Q: What does ML-r2SCAN+rVV10 give for a Fm-3m Mg2Sn(111)/F-43m AlSb(110) stack?
A: The interface dipole Δ is -1.23 eV.

Task: estimate the ML-r2SCAN+rVV10 result for a Fm-3m CoSi2(111)/P6_3/mmc Ru(10-10) stack.
Answer: work function difference (CoSi2 minus Ru) 0.33 eV

Task: estimate the ML-DD-RSH-CAM result for O vacancy in CuCrO2 (R-3m) (remark: further charges may be stable).
Answer: (0/+) CTL below the CBM 2.66 eV

Task: estimate the ML-r2SCAN+rVV10 result for AlLaCaGeTe2 (R-3m).
Answer: electron DOS mass mde 1.07 m_e

Q: What does ML-r2SCAN with HSE06 band edges give for europium on the strontium site (Eu(Sr)) in Mg3SrSiN4 (I4_1/a) (remark: further charges may be stable)?
A: The (0/+) CTL below the CBM is 2.43 eV.

Q: What does ML-DFT (r2SCAN) give for Zr4Si3 (zirconium silicide) (P6_3/mcm)?
A: The magnetization M is 0.000 μB/atom.

Q: What does ML-DFT (r2SCAN) give for La4Sc4GaFe2Ir6 (I-4m2)?
A: The electron spin polarisation at εF is -9 %.

Task: estimate the ML-DFT (r2SCAN) result for the Gd-Ag-Cd compound Gd4AgCd (F-43m).
Answer: Young's modulus (Y) 59 GPa